A fitted model's guesses for possibly hypothetical materials

With ML-HSE, we obtain for Mg2O3 (Fdd2) a reflectance below the gap of 0.063. With ML-r²SCAN+U, we obtain for BaNi<sub>2</sub>(AsO<sub>4</sub>)<sub>2</sub> (P-1, no. 2) an electron density of states mass of 0.5 m_e. Calculations on Y2AuIn (P4/mmm) with ML-r²SCAN yield a density of 8.2 g/cm³. Calculations on the lutetium zinc oxide Lu<sub>2</sub>ZnO<sub>4</sub> (P6<sub>3</sub>/mmc, no. 194) with ML-r²SCAN shifted to the HSE06 gap yield a birefringence at long wavelengths of 0.027.